compound, symmetry, theory, refractive index n (λ = 589 nm)
monoclinic Zn2MgCs2S4, No. 12, ML-r2SCAN shifted to the HSE06 gap, 2.17